Estimated by a model fitted to DFT

crystal & method & remark & W$_{sep}$ [J/m^2] \\
\hline
hexagonal Ti(10-11)/orthorhombic LaRh(010) interface & ML-predicted r²SCAN+rVV10 & - & 2.81 \\
tetragonal Ti$_{5}$Se$_{4}$(110)/cubic LuMg(111) interface & ML-predicted r²SCAN+rVV10 & - & 1.52 \\
tetragonal BaTiO$_{3}$(210)/cubic NbRuSb(110) interface & ML-predicted r²SCAN+rVV10 & - & 1.75 \\
P4/mmm FePt(100) on Pnma YCuS2(100) & ML-predicted r²SCAN+rVV10 & this method failed a lab check: work of separation & 1.38 \\
P63/mmc Pt2B(10-10) on P63/mmc Ti2GaN(0001) & ML-predicted r²SCAN+rVV10 & - & 5.57 \\
I4/m Nb5Se4(110) on Cmcm ScGe(010) & ML-predicted r²SCAN+rVV10 & - & 1.3 \\
cubic CoAl$_{2}$O$_{4}$(100)/orthorhombic AlO$_{2}$H(100) interface & ML-predicted r²SCAN+rVV10 & - & 0.99 \\
tetragonal Hf$_{2}$Si(001)/cubic FeRh(110) interface & ML-predicted r²SCAN+rVV10 & - & 3.86 \\